Neural-network predictions for known or invented materials

Compound & Symmetry & Theory & B$_0$ [GPa] \\
\hline
Pd4In3Te & Pm & ML-r2SCAN meta-GGA & 102 \\